1L-h-BN/NiAl(110) interface | ML-r2SCAN+rVV10 | unrelaxed work of separation: 0.30 J/m²
Co60Zr20Ba9Cu11 glass | ML-r²SCAN (remark: a learned potential made the glass; the modulus is about 15% above a fully relaxed glass's) | Young's modulus: 74 GPa
Ti3TaC3N (Pm-3m) | ML-r²SCAN | shear modulus: 221 GPa
amorphous 84.4GeO2–15.6Al2O3 (mol%) | ML-r²SCAN (remark: a learned potential made the glass) | static dielectric constant: 6.65
amorphous Ge40Sb16Te44 | ML-r2SCAN+D3 (remark: a learned potential made the glass) | formation energy: 0.07 eV/atom
ordered inverse spinel magnesium orthotitanate | ML-r2SCANh | static dielectric constant: 13.9
Cd(0001) on HfSi2(101) (C49 structure) | ML-r2SCAN+rVV10 (remark: this method failed a lab check) | work of separation: 1.35 J/m²
Si3MoPd4Au (I-4m2), V_Pd^× defect, Pd-rich chemical potentials | ML-r²SCAN | formation energy: 1.36 eV
1L-InSe/Ru(10-10) interface | ML-r2SCAN+rVV10 | unrelaxed work of separation: 3.72 J/m²
Lu4Ti6In3Ge11N14 (010) surface (Imm2) | ML-PBEsol | work function: 4.14 eV
ScAl(BS3)2 (P2/c) | ML-r²SCAN | shear modulus: 25.2 GPa
InSiS3 homobilayer | ML-r2SCAN+rVV10 (remark: this method failed a lab check) | work of separation: 0.242 J/m²
K2Li(SCN)3 (110) surface (Pna2_1) | ML-r²SCAN | surface energy: 0.18 J/m2
GdAg (Pm-3m), (110) surface | ML-RPBE | adsorption energy of H by RPBE: -0.56 eV
Na3AcI6 (C2) | ML-r2SCAN+rVV10 | static dielectric constant: 7.1
CaIn on amorphous HfO2 | ML-r²SCAN (remark: a learned potential made the glass; this method failed a lab check) | effective work function: 3.28 eV
PdRh4Pt4 (301) surface (I4/mmm) | ML-r²SCAN | work function: 5.34 eV
LiInGe2O6 (C2/c), absolute temperature 300 K | ML-r²SCAN | isotopically pure lattice thermal conductivity: 5.2 W/(m K)
amorphous Fe43B57 | ML-r²SCAN (remark: a learned potential made the glass; the modulus is about 15% above a fully relaxed glass's) | Young's modulus: 246 GPa
Fm-3m SrF2(110) on Pm-3m KHgF3(110) | ML-r2SCAN+rVV10 with HSE06 band edges | valence offset (film less substrate): -2.63 eV
Sr2MnO2Br (R-3m), N_O defect | ML-r2SCAN with HSE06 band edges (remark: further charges may be stable) | transition level above valence band (+1/0): 0.76 eV
Cu4Zn5 (001) surface (I4/mmm) | ML-r²SCAN | work function: 4.19 eV
PdBe4Al (P-6m2) | ML-r²SCAN | phonon-limited resistivity at 300 K: 17.9 μΩ cm
CuF2Se4 (P2/m) | ML-r²SCAN | mean lattice thermal conductivity with one isotope of each element at 300 K by the Boltzmann equation in r2SCAN: 1.18 W/(m K)